{"formula": "MgSe1−xTex (x = 0.8125)/In0.125Al0.8125Ga0.0625Sb interface on In0.875Al0.125As(001)", "xc": "ML-HSE06+SOC", "estimated band gap of the second layer [eV]": 1.24}
{"formula": "In0.75Ga0.25As0.4375P0.5625/MgS1−xSex (x = 0.9375) interface on InP(110)", "xc": "ML-HSE06+SOC", "estimated band gap of the second layer [eV]": 3.59}
{"formula": "InAs1−xSbx (x = 0.125)/In0.25Al0.625Ga0.125As interface on GaSb(110)", "xc": "ML-HSE06+SOC", "estimated band gap of the second layer [eV]": 0.74}
{"formula": "InxAl1−xAs (x = 0.0625)/In0.5625Al0.0625Ga0.375As0.625P0.375 interface on GaAs(110)", "xc": "ML-HSE06+SOC", "estimated band gap of the second layer [eV]": 1.18}
{"formula": "AlxGa1−xAs (x = 0.5)/Si0.0625Ge0.875Sn0.0625 interface on In0.25Al0.75As(001)", "xc": "ML-HSE06+SOC", "estimated band gap of the second layer [eV]": 0.465}
{"formula": "In0.5625Al0.125Ga0.3125P/ZnSe1−xTex (x = 0.125) interface on GaAs(001)", "xc": "ML-HSE06+SOC", "estimated band gap of the second layer [eV]": 2.07}
{"formula": "InAs/In0.25Al0.75As0.25Sb0.75 interface on In0.25Al0.75As0.25Sb0.75(001)", "xc": "ML-HSE06+SOC", "estimated band gap of the second layer [eV]": 1.42}
{"formula": "InxGa1−xSb (x = 0.125)/GaSb interface on In0.5Al0.5As(001)", "xc": "ML-HSE06+SOC", "estimated band gap of the second layer [eV]": 0.65}
{"formula": "InAs1−xPx (x = 0.5625)/In0.3125Al0.6875As0.875Sb0.125 interface on In0.5Al0.5As(110)", "xc": "ML-HSE06+SOC", "estimated band gap of the second layer [eV]": 1.53}
{"formula": "Al0.3125Ga0.6875As/GaAs0.9375P0.0625 on GaAs(001)", "xc": "ML-HSE06+SOC", "estimated band gap of the second layer [eV]": 1.35}
{"formula": "AlxGa1−xSb (x = 0.1875)/InxAl1−xSb (x = 0.25) interface on MgS0.0625Se0.9375(001)", "xc": "ML-HSE06+SOC", "estimated band gap of the second layer [eV]": 0.91}
{"formula": "Zn0.0625Cd0.9375Te/Hg0.5625Mg0.4375Te on MgSe0.1875Te0.8125(110)", "xc": "ML-HSE06+SOC", "estimated band gap of the second layer [eV]": 1.01}
{"formula": "In0.1875Al0.625Ga0.1875N/AlxGa1−xN (x = 0.4375) interface on AlN(0001)", "xc": "ML-HSE06+SOC", "estimated band gap of the second layer [eV]": 4.24}
{"formula": "AlAs1−xSbx (x = 0.375)/Hg0.0625Cd0.9375S0.8125Se0.0625Te0.125 interface on InP(001)", "xc": "ML-HSE06+SOC", "estimated band gap of the second layer [eV]": 1.47}
{"formula": "In0.9375Ga0.0625P/In0.1875Al0.6875Ga0.125As on GaAs(001)", "xc": "ML-HSE06+SOC", "estimated band gap of the second layer [eV]": 1.83}
{"formula": "ZnxMg1−xS (x = 0.4375)/ZnxMg1−xS (x = 0.9375) interface on Zn0.4375Mg0.5625S(110)", "xc": "ML-HSE06+SOC", "estimated band gap of the second layer [eV]": 3.00}